1. CoLaOS (P4/nmm, tetragonal), one cobalt and one lanthanum atom with their lattice sites swapped, charge: 0: ML-r2SCAN swap energy ΔE_swap for two nearby atoms 5.4 eV
2. Ni₂B(101)–V(110) interface: ML-r2SCAN+rVV10 (remark: this method failed a lab check) W_sep 5.3 J/m²